Machine-learning estimates, not calculations

crystal & space group & system & theory & remark & result \\
\hline
bulk hexagonal BN & - & complex of the Na_i defect and the F_N substitutional defect at nearest-neighbour separation & ML-estimated HSE06 & shallow levels aren't counted & +3/+2 charge-state transition energy above the VBM 1.33 eV \\
zinc-blende GaP & - & C_P-P_Ga pair & ML-predicted HSE06 & - & energy lowering upon pairing, C_P(-1) + P_Ga(+2) → C_P–P_Ga(+1) 0.98 eV \\
wurtzite GaN & - & Al on Ga's site next to Re on Ga's site & ML-estimated HSE06 & - & binding energy when E_F lies at the conduction band's bottom 0.02 eV \\
InGaZnO4 & P2/m & migration of interstitial Ti, ordered crystalline, charge +1 & estimated r2SCAN & - & migration barrier 1.08 eV \\
zinc-blende ZnTe & - & Ta on Zn's site next to a vacancy of Zn & ML-estimated HSE06 & - & binding energy with the Fermi level at mid-gap 0.72 eV \\
polar orthorhombic HfO2 & - & nearest-neighbour pair of Nb occupying one Hf site and F occupying one O site & ML-predicted HSE06 & - & stabilization energy of the pair in F_O(-1) + Nb_Hf(-3) → F_O–Nb_Hf(-4) 0.68 eV \\
anatase TiO2 & I41/amd & single O vacancy immediately neighbouring a single Fe atom replacing Ti & surrogate HSE06 & - & pair binding energy at total charge 0 0.74 eV \\
4H-SiC & - & substitutional I on the Si sublattice diffusing with a Si vacancy carrying total charge +3 & surrogate r2SCAN & - & migration enthalpy 6.04 eV \\
romarchite (SnO) & - & substitutional Ti impurity at the Sn site adjacent to an interstitial vanadium atom & ML-DFT-HSE06 & - & E_bind for Ti(Sn)^{0} + vanadium(i)^{2+} -> (Ti(Sn)–vanadium(i))^{2+} (energy cost of separating the pair) 0.22 eV \\
MgO & Fm-3m & H_i-Na_i complex & estimated HSE06 & - & binding energy with the Fermi level at mid-gap -0.23 eV \\
hexagonal La2O3 & - & Y_La-Fe_i complex & surrogate HSE06 & - & binding energy associated with Y_La(-1) + Fe_i(-1) → Y_La–Fe_i(-2) 0.33 eV \\
zircon, ZrSiO4 & - & In_i(+1) & ML-predicted HSE06 & - & diffusion barrier 0.23 eV \\
bixbyite In2O3 & - & S-on-O substitution with the Zn-on-In substitution as its nearest neighbour & surrogate HSE06 & shallow levels aren't counted & transition level below conduction band (+3/+1) 1.18 eV \\
tetragonal SrTiO3 & - & Si in place of one Sr atom paired with a Zn_Ti substitution & ML-predicted HSE06 & - & binding energy (positive if they attract) (Fermi level at the host's own trapped hole's level) 0.49 eV \\
zircon-type HfSiO4 & - & nearest-neighbor pair of a Ni interstitial and an O vacancy & surrogate HSE06 & shallow levels aren't counted & E(+5/+4) − E_VBM 0.13 eV \\
α-quartz GeO2 & P3121 & complex of an extra, interstitial cobalt atom and a nickel interstitial & estimated HSE06 & shallow levels aren't counted & (+2/+1) level measured from the valence band maximum 2.16 eV \\
silicon & - & Bi on Si's site next to interstitial Cl & ML-HSE06 & - & binding energy (positive if they attract) (between neutral defects) 0.58 eV \\
wurtzite AlN & - & nearest-neighbor pair of Mo replacing an Al atom and substitutional Ge on the Al sublattice & ML-estimated HSE06 & - & complex binding energy for total charge -2 0.52 eV \\
zinc-blende InP & - & Ga_P substitution next to Hf on the In site & estimated HSE06 & - & equilibrium binding energy at mid-gap 0.46 eV \\
ZnSe & F-43m & Sn on interstitial sites [0], zinc-blende & surrogate r2SCAN & - & migration energy 0.69 eV \\
HfZrO4 & Pc & Zn occupying one Hf site and the Al_Hf substitutional defect side by side, an ordered alloy & estimated HSE06 & shallow levels aren't counted & +1/0 transition level relative to the CBM (downward) 4.99 eV \\
zinc-blende ZnS & - & Sn-on-Zn substitution paired with one W atom in place of a host Zn atom at nearest-neighbour distance & ML-estimated HSE06 & - & binding energy for Sn_Zn(0) + W_Zn(-2) → Sn_Zn–W_Zn(-2) 0.45 eV \\
zinc-blende BAs & - & Na at an interstitial site and Br on the As sublattice on neighbouring sites & estimated HSE06 & shallow levels aren't counted & +2/+1 ionization level above the VBM 0.66 eV \\
Ir & - & Ag_Ir-V_Ir pair, fcc & ML-estimated r2SCAN & - & kinetic barrier to long-range diffusion 2.5 eV \\